Estimates for ideal, clean interfaces

Within ML-predicted r2SCAN+rVV10, the PdCoO$_2$(01$\bar{1}$2) (R$\bar{3}$m)/Ni$_3$S$_2$(01$\bar{1}$2) (R32) interface is found to have a work of separation of 1.95 J/m². Within ML-predicted r2SCAN+rVV10, Pnma Nb2C(011) on Im-3m Nb(110) is found to have a work of separation of 3.58 J/m². the Ga$_2$O$_3$(100) (C2/m)/SrBi$_2$O$_4$(100) (C2/m) interface was studied in ML-predicted r2SCAN+rVV10, where its work of separation equals 0.38 J/m². the CuAl(10$\bar{1}$) (C2/m)/ScNi$_2$(111) (Fd$\bar{3}$m) interface was studied in ML-predicted r2SCAN+rVV10, where its work of separation equals 3.71 J/m². Within ML-predicted r2SCAN+rVV10, the Ti$_3$AlC(110) (Pm$\bar{3}$m)/GaSb(100) (F$\bar{4}$3m) interface (remark: this method failed a lab check: work of separation) is found to have a work of separation of 3.26 J/m². Immm Ti3B4(001) on Cmcm NaAlF4(010) was studied in ML-predicted r2SCAN+rVV10 (remark: this method failed a lab check: work of separation), where its work of separation equals 0.38 J/m². the HfN(100) (Fm$\bar{3}$m)/Ta$_4$N$_5$(001) (I4/m) interface was studied in ML-predicted r2SCAN+rVV10, where its work of separation equals 4.6 J/m². the Tb(0001) (P6$_3$/mmc)/CoPt(001) (P4/mmm) interface was studied in ML-predicted r2SCAN+rVV10, where its work of separation equals 4.85 J/m². the ErMg(111) (Pm$\bar{3}$m)/ZrSe$_3$(001) (P2$_1$/m) interface was studied in ML-predicted r2SCAN+rVV10 (remark: this method failed a lab check: work of separation), where its work of separation equals 2.62 J/m². the CoSi$_2$(110) (Fm$\bar{3}$m)/CuScS$_2$(11$\bar{2}$0) (P3m1) interface was studied in ML-predicted r2SCAN+rVV10 (remark: this method failed a lab check: work of separation), where its work of separation equals 1.53 J/m². Within ML-predicted r2SCAN+rVV10, the AgBr(110) (Fm$\bar{3}$m)/AlF$_3$(10$\bar{1}$4) (R$\bar{3}$c) interface is found to have a work of separation of 0.46 J/m². P4/mbm V3B2(201) on Pnma LaInO3(001) was studied in ML-predicted r2SCAN+rVV10 (remark: this method failed a lab check: work of separation), where its work of separation equals 3.32 J/m².